# Estimates from a network trained on simulations for materials that may not exist

Task: estimate the ML model of the study of a defect (r²SCAN+rVV10, against HSE06's band edges) result for the Hᵢ defect in Y₄P₂Se₃ (#164) (remark: further charges may be stable).
Answer: ΔHf of the defect at EF = E_VBM + Eg/2 in its most favorable growth limit 0.76 eV

Q: What does ML-r²SCAN with HSE06 band edges give for the Ag(O) defect in MgS₂O₅ (#60) (at the allowed chemical potentials that minimize its formation energy) (remark: further charges may be stable)?
A: The midgap formation energy is 3.20 eV.

Q: What does ML-r²SCAN+rVV10 with HSE06 band edges give for the Se(Sc) defect in bismuth magnesium scandium selenide (BiMgScSe₄) (#10) (at the allowed chemical potentials that minimize its formation energy) (remark: further charges may be stable)?
A: The midgap formation energy is 1.22 eV.

Q: What does ML-r²SCAN with HSE06 band edges give for the Eu(Mg) defect in magnesium beryllium sulfide (MgBe₂S₃) (#9) (at the allowed chemical potentials that minimize its formation energy) (remark: further charges may be stable)?
A: The midgap formation energy is 1.59 eV.

Task: estimate the ML-r²SCAN with HSE06 band edges result for O on N's site in GaAlN2 (I-42d) (in the growth that favours it most) (remark: further charges may be stable).
Answer: midgap formation energy 0.31 eV

Task: estimate the ML-r²SCAN with HSE06 band edges result for In vacancy in Zn3InFeO6 (R3m) (in the growth that favours it most) (remark: further charges may be stable).
Answer: midgap formation energy 4.92 eV

Q: What does ML-r²SCAN with HSE06 band edges give for the N(O) defect in titanium dioxide (#60) (at the allowed chemical potentials that minimize its formation energy) (remark: further charges may be stable)?
A: The midgap formation energy is 2.14 eV.

Task: estimate the ML-r²SCAN with HSE06 band edges result for the F(S) defect in silver cadmium aluminum sulfide (AgCd₂AlS₄) (#121) (at the allowed chemical potentials that minimize its formation energy) (remark: further charges may be stable).
Answer: midgap formation energy 1.44 eV